A fitted model's guesses for possibly hypothetical materials.

BiV2O5 in P2_1/c, monoclinic, at 300 kelvin; ML-r²SCAN+U+rVV10; phonon thermal conductivity κph in grains of size 100 nm: 2.34 W/mK
GdTeO4Br in C2/m, monoclinic, at 300 kelvin; ML-r²SCAN; phonon thermal conductivity κph in grains of size 100 nm: 1.05 W/mK
Cd3AlN3 in P2_1/c, monoclinic, at 300 kelvin; ML-r²SCAN; phonon thermal conductivity κph in grains of size 100 nm: 1.50 W/mK
ScNbNi2Sn2 in R3m, at 300 K; ML-r²SCAN; phonon thermal conductivity κph in grains of size 100 nm: 6.8 W/mK
Ag3HgNbO4 in P1, triclinic, at 300 kelvin; ML-r²SCAN+U; phonon thermal conductivity κph in grains of size 100 nm: 0.83 W/mK
Sr3In2P4 in C2/c, monoclinic, at 300 kelvin; ML-r²SCAN; phonon thermal conductivity κph in grains of size 100 nm: 1.13 W/mK
La2MoO6 in P2_12_12_1, orthorhombic, at 300 kelvin; ML-r²SCAN; phonon thermal conductivity κph in grains of size 100 nm: 1.32 W/mK
ZnGaPS in R3m, rhombohedral, at 300 kelvin; ML-r²SCAN; phonon thermal conductivity κph in grains of size 100 nm: 10.3 W/mK
ordered Al0.25Ga0.75N in Cm, monoclinic, at 300 kelvin; ML-r²SCAN; phonon thermal conductivity κph in grains of size 100 nm: 35.1 W/mK
Li3AlGaF9 in R-3c, rhombohedral, at 300 kelvin; ML-r²SCAN; phonon thermal conductivity κph in grains of size 100 nm: 2.98 W/mK
Al4Si3O12 in Cmcm, orthorhombic, at 300 kelvin; ML-r²SCAN; phonon thermal conductivity κph in grains of size 100 nm: 9.3 W/mK
Ra3Al6SI2O18 in P-1, triclinic, at 300 kelvin; ML-r²SCAN; phonon thermal conductivity κph in grains of size 100 nm: 1.85 W/mK
Co3O2F4 in P2_1/c, monoclinic, at 300 kelvin; ML-r²SCAN+U; phonon thermal conductivity κph in grains of size 100 nm: 5.5 W/mK
La3NO3 in Pnma, orthorhombic, at 300 kelvin; ML-r²SCAN; phonon thermal conductivity κph in grains of size 100 nm: 2.37 W/mK
InCrSe3 in I41/acd, at 300 K; ML-r²SCAN+rVV10; phonon thermal conductivity κph in grains of size 100 nm: 1.86 W/mK
MgSe in P3221, at 300 K; ML-r²SCAN+rVV10; phonon thermal conductivity κph in grains of size 100 nm: 2.16 W/mK